According to ML-r²SCAN, NaInScNbO6 (C2/m) has a valence-band separation E_v1 − E_v2 of 0.02 eV.